At the ML-r2SCAN level, Tc in the Au matrix (T = 450 K) shows a grain boundary segregation free energy of -0.11 eV.

At the ML model of a dielectric-dependent hybrid+SOC level, the LaAl₀.₂₅Sc₀.₇₅O₃/Sr₀.₅Pb₀.₅Sn₀.₅Ti₀.₅O₃ interface on a (001) Ba₀.₅Pb₀.₅TiO₃ substrate (remark: this method failed a lab check) shows a ΔEv (LaAl₀.₂₅Sc₀.₇₅O₃ relative to Sr₀.₅Pb₀.₅Sn₀.₅Ti₀.₅O₃) of -0.69 eV.

At the ML-r2SCAN+U level, Ba2V2O7 (P-1) shows an estimated band gap of 3.84 eV.

At the ML-r2SCAN+rVV10 level, the (123) NaVCl₆ surface (I4̄, #82) shows a surface energy σ of 0.17 J m-2.